Estimated by a model fitted to DFT

ZnTe (F-43m), Hf on interstitial sites in charge state +2, zinc-blende
functional: ML-predicted r2SCAN
migration barrier: 1.5 eV

Sc2O3 (Ia-3), interstitial Ta carrying total charge +2, bixbyite
functional: ML-estimated r2SCAN
diffusion barrier: 2.24 eV

zinc-blende ZnSe, As interstitial in charge state 0
functional: ML-r2SCAN
long-range migration barrier: 0.54 eV

MoS2 (P63/mmc), interstitial W atoms carrying total charge 0, bulk 2H
functional: ML-estimated r2SCAN
activation energy for migration: 1.44 eV

cuprite Cu2O, Pd in interstitial configuration with charge +2
functional: estimated r2SCAN
hopping barrier for long-range diffusion: 0.83 eV

AlAs (F-43m), diffusing Sb interstitials with charge -1, zinc-blende
functional: ML-r2SCAN
long-range migration barrier: 0.89 eV

Co (P63/mmc), migration of interstitial N, hcp
functional: ML-estimated r2SCAN
migration energy: 1.19 eV

ZnS, Be_Zn–V_Zn complex in charge state -2, zinc-blende
functional: surrogate HSE06
hopping barrier for long-range diffusion: 1.58 eV

MgO, interstitial S atom [-2], rock-salt
functional: ML-estimated r2SCAN
migration barrier: 1.66 eV

SiC (P63mc), vanadium migration by the interstitial mechanism, 4H, charge +2
functional: surrogate r²SCAN
migration barrier: 2.92 eV

Ga2O3 (C2/m), Bi_i in the +3 charge state, β-phase
functional: ML-estimated HSE06
migration enthalpy: 1.28 eV

ZrO2, Ca_Zr–V_Zr complex in charge state -6, monoclinic
functional: ML-HSE06
migration barrier: 2.52 eV